Task: estimate the ML-r2SCAN meta-GGA result for the (0 0 1) surface plane of V3CsO5F6 (C2/c, No. 15).
Answer: ionization potential (IP) 8.00 eV

Q: What does ML-r2SCAN+rVV10 give for the (11-23) surface plane of ZrHfNi2S6 (P-31m, No. 162)?
A: The ionization potential (IP) is 5.92 eV.

Task: estimate the ML-r2SCAN meta-GGA result for the (1 0 0) surface plane of SrS3O10 (P21/c, No. 14).
Answer: ionization potential (IP) 8.82 eV

Task: estimate the ML-r2SCAN meta-GGA result for the (01-12) surface plane of gallium(III) fluoride (GaF3) (R-3m, No. 166).
Answer: ionization potential (IP) 10.22 eV

Q: What does ML-r2SCAN+U give for the (1 -1 0) surface plane of LiNiSeO4F (P-1, No. 2)?
A: The ionization potential (IP) is 7.78 eV.

Task: estimate the ML-r2SCAN meta-GGA result for the (0 0 1) surface plane of Sn2TiMg2Se8 (P212121, No. 19).
Answer: ionization potential (IP) 6.11 eV

Q: What does ML-r2SCAN meta-GGA give for the (0 1 0) surface plane of NbCrYCaO6 (Pc, No. 7)?
A: The ionization potential (IP) is 3.77 eV.

Q: What does ML-r2SCAN meta-GGA give for the (0 0 1) surface plane of magnesium thiochromite (MgCr2S4) (C2/m, No. 12)?
A: The ionization potential (IP) is 5.75 eV.

Task: estimate the ML-r2SCAN meta-GGA result for the (0 1 0) surface plane of AlMgON (Pmc21, No. 26).
Answer: ionization potential (IP) 4.30 eV

Task: estimate the ML-r2SCAN meta-GGA result for the (1 0 0) surface plane of W7Sm4K4SO32 (P-1, No. 2) (remark: 4f levels left out).
Answer: ionization potential (IP) 6.37 eV

Task: estimate the ML-r2SCAN meta-GGA result for the (4 0 -1) surface plane of Sc8La8TeSe7O16 (C2/m, No. 12).
Answer: ionization potential (IP) 4.52 eV

Task: estimate the ML-r2SCAN meta-GGA result for the (0 0 1) surface plane of Ba2P7Br (P21/m, No. 11).
Answer: ionization potential (IP) 4.59 eV

Task: estimate the ML-r2SCAN meta-GGA result for the (105) surface of LiB2C5N (Imm2).
Answer: ionization potential (IP) 4.05 eV

Task: estimate the ML-r2SCAN meta-GGA result for the (010) surface of MgHg2Se3 (Cc).
Answer: ionization potential (IP) 5.97 eV

Q: What does ML-r2SCAN meta-GGA give for the (0 0 1) surface plane of Ca2Si3O8 (P21/c, No. 14)?
A: The ionization potential (IP) is 6.07 eV.

Task: estimate the ML-r2SCAN meta-GGA result for the (10-14) surface plane of HoLiS2 (R-3m, No. 166) (remark: 4f levels left out).
Answer: ionization potential (IP) 5.48 eV